# Approximate values from a learned model for materials that may not exist (not calculations)

Calculations on a (010)-oriented surface of NaCN (sodium cyanide) [Pmmn, No. 59] (from the bulk band edges) with ML-r2SCAN yield an ionization energy of 7.2 eV.
Calculations on Pd4PtAu7 [P-3m1, No. 164] with ML-r2SCAN yield a bulk modulus of 176 GPa.
Calculations on Ga2AsSb(110) with a Sc3CoC4 overlayer with ML-r2SCAN with HSE06 band edges (remark: this method failed a lab check) yield an electron barrier of 0.0 eV.
Calculations on LiZnGe [P-6m2, No. 187] with ML-r2SCAN yield a formation energy of -0.2 eV per atom.
Calculations on nickel vacancy migration in NiInS2 [P-4m2, No. 115] (ion charge: 1, path: the easiest) with ML-HSE06 on a learned potential's paths yield a migration barrier of 1.0 eV.
Calculations on Sr9Be3Nb2O17 [Pm, No. 6] with ML-r2SCAN yield an electronic permittivity by r2SCAN of 3.7.
With ML-r2SCAN+rVV10, we obtain for Si0.75Zr0.18Al0.07O1.152N0.542 glass (remark: a learned potential made the glass) a Young's modulus of 122 GPa.
Calculations on Si(100) with a CoGa3 overlayer, with interfacial Te with ML-r2SCAN with HSE06 band edges (remark: this method failed a lab check) yield an electron barrier of 0.4 eV.
Calculations on the MgB7(011)/Lu2O3(100) interface with ML-r2SCAN+rVV10 (remark: this method failed a lab check) yield a work of separation of 2.0 J/m².
With ML-r2SCAN+rVV10 with HSE06 band edges, we obtain for a tellurium antisite on the sulfur site in Al4TeAu2S6 [P2/c, No. 13] (optimal growth conditions for forming the defect) (remark: further charges may be stable) a formation energy with Fermi level in mid gap of 0.2 eV.
With ML-r2SCAN+rVV10 with HSE06 band edges, we obtain for a Cu3AsS4(010)/cubic ZnS(110) stack a valence offset (film less substrate) of 1.1 eV.
With ML-r2SCAN+rVV10, we obtain for amorphous Al79Mo21 oxide (remark: a learned potential made the glass) a Young's modulus of 129 GPa.
Calculations on MgPt2Al [P4/mmm, No. 123] with ML-PBEsol yield a bulk modulus of 171 GPa.
With ML-r2SCAN, we obtain for Rb5(HF2)F4·2H2O [Pccn] a bulk modulus of 26 GPa.
With ML-RPBE, we obtain for a (101)-oriented surface of Ca2ZnN2 [C2/m, No. 12] an adsorption energy of OH by RPBE of -0.4 eV.
Calculations on TaWCo2 [P4/mmm, No. 123] with ML-r2SCAN yield a shear modulus of 101 GPa.
Calculations on the LaCuO2(01-12)/Si(111) interface, lattice match 2 with ML-r2SCAN+rVV10 (remark: this method failed a lab check) yield a work of separation of 1.7 J/m².
With ML-HSE06, we obtain for Zn3(BO3)2 (zinc orthoborate) [P-1, No. 2] an estimated band gap of 4.8 eV.
Calculations on the Nb5B6(010)/hexagonal GaN(11-20) interface with ML-r2SCAN+rVV10 (remark: this method failed a lab check) yield a work of separation of 3.3 J/m².
With ML-r2SCAN with HSE06's shift, we obtain for amorphous Si81Hf16W3 oxide (remark: a learned potential made the glass; this method failed a lab check) an estimated Tauc gap of 5.7 eV.
With ML-r2SCAN+rVV10, we obtain for Si0.75B0.25O0.75N0.75 glass (remark: a learned potential made the glass) a density of 2.5 g/cm³.
Calculations on PrLiS2 [P21/c, No. 14] with ML-HSE06 yield an electronic permittivity of 5.7.
Calculations on La2Pt4GaAs3 [P-4m2] with ML-r2SCAN yield a plasma frequency of 3.9 eV.
Calculations on AlSb0.75P0.25/Al0.3125In0.6875As on a (110) GaSb substrate with ML-HSE06 + spin-orbit coupling (remark: this method failed a lab check) yield a hole barrier from the first layer into the second of 0.2 eV.